## monoclinic Cr$_{2}$PtSi$_{8}$ (space group C2/m, No. 12)
ML-r²SCAN results
Fermi-level density of states g(E$_{F}$) in the presence of SOC: 0.180 per eV per atom

## Sr3Co2Zn4 (space group C2/m)
ML-r²SCAN results
unscreened plasma energy of the conduction electrons: 2.67 eV